Estimates, from a fitted model

Columns: ML-estimated heat conductivity [W m⁻¹ K⁻¹]; ML-estimated enthalpy of formation [eV/atom]
Ag1 Rb1 Te1 1.03 -0.70
chromium diarsenide 6.4 -0.22
Zn0.84Be0.0284Hg0.0116Mg0.12Se 2.82 -0.91
Cd3 P1 6.5 -0.10
Bi1 Co1 F1 O3 Pb1 1.08 -1.48
Cd0.12Zn0.88Te 4.11 -0.59
Co1 Cu1 S2 7.5 -0.46
Si0.1Ge0.9Se2 1.64 -0.36
Rb0.8Na0.2I 0.97 -1.67
Bi4 In1 Na3 Si3 Te13 0.401 -0.37
Si3N3.4132F0.2968O0.22 18.5 -1.45
Cs1 In1 O2 3.02 -1.77
Ba1 Fe1 Si1 3.25 -0.36
Ho3 Nb1 S7 0.83 -1.92
Ga0.2Si0.8 17.9 0.02
F-43m La1.12Ir0.98Bi0.18Sb0.72 1.79 -0.95
Be1 C2 Ga2 (Pmmn) 17.5 0.03
SiC0.99N0.01 219 -0.35
F1 Ho3 Ir3 O10 3.05 -2.35
As2 Be1 Ge1 37.1 -0.21
lithium aluminum disulfide 10.4 -1.50
Sm0.72Y0.28S 21.7 -2.29
Fm-3m Ca0.54Sr0.46F2 4.47 -4.24
CoSn3 14.2 -0.11